## amorphous Si34Hf29Mg24Ti13 oxide
ML-r²SCAN+rVV10 results
remark: a learned potential made the glass
formation energy per atom: -3.24 eV per atom

## lanthanum oxyorthosilicate (100) [P2₁/c] deposited on zirconium silicate (100) [I4₁/amd]
ML-r²SCAN+rVV10 with HSE06 band edges results
hole barrier from La₂SiO₅ into ZrSiO₄: 0.82 eV

## Fe-Pd-Zn compound Fe₂Pd₅Zn (space group I4/mmm, tetragonal)
ML-r²SCAN results
free-carrier plasma frequency: 4.47 eV

## two-layer SnI₂
ML-r²SCAN+rVV10 results
remark: this method failed a lab check
W_sep: 0.186 J/m²

## lithium lanthanum telluride Li₃LaTe₃ (space group R-3, rhombohedral)
ML-r²SCAN results
optical permittivity ε_opt: 5.68

## P4/mbm Mo3B2(110) on P-31m CaSb2O6(10-11), fit 3
ML-r²SCAN+rVV10 with HSE06 band edges results
remark: this method failed a lab check
n-SBH: 0.52 eV

## β-AlGaO₃/β-Al₀.₂₅In₀.₂₅Ga₁.₅O₃ interface on β-Al₀.₅In₀.₂₅Ga₁.₂₅O₃(−201)
an ML model of a dielectric-dependent hybrid + spin-orbit coupling results
remark: this method failed a lab check
electron barrier from β-AlGaO₃ into β-Al₀.₂₅In₀.₂₅Ga₁.₅O₃: -0.68 eV

## yttrium platinum antimonide Y₅PtSb₂ (space group Pnma, orthorhombic)
ML-r²SCAN results
electrical resistivity at 300 K: 143 uOhm cm

## iron tungsten fluoride FeWF₆ (space group P-3m1, trigonal)
ML-r²SCAN+U results
CBM effective mass: 7.5 mₑ

## hafnium titanium copper oxide Hf₂Ti₃Cu₁₀O₂₀ (space group C2/c, monoclinic), (1 1 0) slab
ML-r²SCAN results
E_vac − E_VBM: 5.80 eV

## In₅As₃S₃ (space group Pmm2, orthorhombic)
ML-r²SCAN results
total (electronic + ionic) dielectric constant: 12.6

## tantalum vanadium silicide Ta₄V₂Si₅ (space group Ibam, orthorhombic)
ML-r²SCAN results
estimated energy gap: 0.00 eV

## melt-quenched amorphous Ge–Si–Te (11 at.% Ge, 9 at.% Si and 80 at.% Te)
ML-r²SCAN+D3 results
remark: a learned potential made the glass
formation energy per atom: 0.07 eV per atom

## PtTe/monolayer zirconium nitride chloride junction
ML-r²SCAN+rVV10 results
unrelaxed separation energy per unit area: 0.23 J/m²

## amorphous As85Ta15 oxide
ML-r²SCAN results
remark: a learned potential made the glass
formation energy per atom: -1.99 eV per atom

## Mg₅B₆O₂ (space group R-3m, rhombohedral), V_B[0] defect, B-rich growth conditions
ML-r²SCAN results
E_form: 2.42 eV

## zirconium silicon selenide/monolayer tin disulfide junction
ML-r²SCAN+rVV10 results
unrelaxed separation energy per unit area: 0.23 J/m²

## Rh-Ga compound Rh₂Ga₃ (space group P-3m1, trigonal), (0001) slab
ML-RPBE results
adsorption energy of atomic oxygen at the GGA-RPBE level: 0.65 eV

## melt-quenched amorphous Si-Ca-O-N (cation ratio Si:Ca = 97:3, N/(N+O) = 0.2)
ML-r²SCAN+rVV10 results
remark: a learned potential made the glass
density (d): 2.44 g/cm³

## indium iron oxide In₃FeO₆ (space group Pna2₁, orthorhombic), (0 1 0) slab
ML-r²SCAN results
surface energy σ: 1.31 J/m²

## radium molybdenum rhenium nitride RaMo₃ReN₅ (space group P4mm, tetragonal), (0 0 1) slab
ML-r²SCAN+rVV10 results
surface energy σ: 0.98 J/m²

## La₂NH(10-11) (space group P3m1, trigonal)
ML-GGA-PBEsol results
surface energy σ: 0.77 J/m²

## lanthanum germanide La₃Ge₄ (space group Cmmm, orthorhombic)
ML-r²SCAN results
estimated energy gap: 0.00 eV

## Mg-Pt-Be compound Mg₂Pt₃Be (space group P4₃32, cubic), (1 1 1) slab
ML-r²SCAN results
work function: 4.19 eV